crystal	space group	system	method	remark	result
orthorhombic ordered ZnTe₀.₈S₀.₂	No. 44	Tl replacing Zn, in the growth that favours it most	ML-r²SCAN+rVV10 with HSE06 band edges	further charges may be stable	E_form (E_F at midgap) 0.91 eV
orthorhombic Ag₂S₃	No. 43	I replacing S	an ML model of the study of a defect (r²SCAN+rVV10, against HSE06's band edges)	further charges may be stable	defect formation energy at mid-gap under the most favorable growth conditions 1.17 eV
trigonal ZnMgTeSe	No. 156	H at an interstitial site	an ML model of the study of a defect (r²SCAN, against HSE06's band edges)	further charges may be stable	defect formation energy at mid-gap under the most favorable growth conditions 1.79 eV
rhombohedral magnesium aluminate	No. 160	As replacing O	an ML model of the study of a defect (r²SCAN, against HSE06's band edges)	further charges may be stable	defect formation energy at mid-gap under the most favorable growth conditions 4.54 eV
Al2TiO5	Cmcm	interstitial H, in the growth that favours it most	ML-r²SCAN with HSE06 band edges	further charges may be stable	E_form (E_F at midgap) 0.28 eV
monoclinic GaAlAsP	No. 15	native Al interstitial, in the growth that favours it most	ML-r²SCAN+rVV10 with HSE06 band edges	further charges may be stable	E_form (E_F at midgap) 3.47 eV
tetragonal AlHg₂TmS₄	No. 82	Al-on-Tm antisite defect, in the growth that favours it most	ML-r²SCAN with HSE06 band edges	further charges may be stable	E_form (E_F at midgap) 0.50 eV
orthorhombic ordered CdTe₀.₇₅Se₀.₂₅	No. 25	Sn replacing Te	an ML model of the study of a defect (r²SCAN+rVV10, against HSE06's band edges)	further charges may be stable	defect formation energy at mid-gap under the most favorable growth conditions 1.89 eV